# Predictions of a model fitted to DFT for possibly hypothetical materials (not first-principles results)

compound & space group & functional & remark & result \\
\hline
TiO2(112) [I4_1/amd] on top of cubic SrSe(100), lattice match 2 & - & ML-r²SCAN+rVV10 & this method failed a lab check & W_sep 0.48 J/m2 \\
Pu1 S5 Sm2 & Pnma, no. 62 & ML-r2SCAN meta-GGA & - & effective mass of electrons 4.0 m₀ \\